Estimates, from a fitted model

For each compound: ML-estimated band gap [electron-volts]; ML-estimated Debye θ [K]
Zn<sub>0.9</sub>Sb<sub>0.1</sub>O, 3.2 405
KCl<sub>3</sub> (potassium trichloride), 3.3 175
Nb<sub>2</sub>B<sub>0.06</sub>Bi<sub>1.94</sub>PbO<sub>9</sub>, 3.1 328
Sr<sub>3</sub>TiTl<sub>6</sub>O<sub>14</sub>, 2.3 296
SnS<sub>0.18</sub>Se<sub>0.82</sub>, 0.9 193
Ag2CaGeSe4, 1.4 172
K<sub>3</sub>LaI<sub>6</sub>, 3.9 116
LiGa<sub>2</sub>CuSe<sub>4</sub>, 2.1 269
H<sub>12</sub>I<sub>2</sub>O<sub>13</sub>, 4.2 300
NaGeTaS5, 1.7 235
Na<sub>2</sub>SrCd<sub>3</sub>Ga<sub>2</sub>Te<sub>8</sub>, 1.5 158
In<sub>2</sub>Ag<sub>2</sub>SnSe<sub>6</sub>, 1.3 169
La<sub>2</sub>SnTe<sub>5</sub>, 0.15 198
Tl<sub>4</sub>PbO<sub>1.2</sub>Te<sub>1.8</sub>, 0.55 116
K2TiV2P4S14, 1.5 231
AgB<sub>2.94</sub>As<sub>0.06</sub>O<sub>5</sub>, 4.0 429